Machine-learning estimates, not calculations

[ML-r2SCAN+rVV10] cubic RbBr(100) on a cubic ZnSe(110) substrate: work per unit area to separate the interface into two free surfaces = 0.24 J/m²
[ML-r2SCAN+rVV10] W(100) (Im-3m) on a hexagonal Mg(0001) substrate: work per unit area to separate the interface into two free surfaces = 3 J/m²
[ML-r2SCAN+rVV10] Fm-3m PaN(111) on I-42m NiSi3P4(102) (remark: this method failed a lab check: work of separation): work per unit area to separate the interface into two free surfaces = 2.84 J/m²
[ML-r2SCAN+rVV10] orthorhombic LaRh(010) on a tetragonal SrNb4O6(001) substrate: work per unit area to separate the interface into two free surfaces = 2.44 J/m²
[ML-r2SCAN+rVV10] hexagonal Co(0001) on a rhombohedral Ca2AsI(0001) substrate (remark: this method failed a lab check: work of separation): work per unit area to separate the interface into two free surfaces = 0.49 J/m²
[ML-r2SCAN+rVV10] P63/mmc AuSn(10-11) on Pm-3m RbCaF3(100) (remark: this method failed a lab check: work of separation): work per unit area to separate the interface into two free surfaces = 0.45 J/m²
[ML-r2SCAN+rVV10] F-43m AlAs(110) on Pnma LaCrO3(001): work per unit area to separate the interface into two free surfaces = 2.16 J/m²
[ML-r2SCAN+rVV10] Mo(110) on Ta2O5(111) (B-type pentoxide structure) (remark: this method failed a lab check: a work of adhesion's change between two substrates): reversible work per unit area to separate the interface into two free surfaces = 1.88 J/m²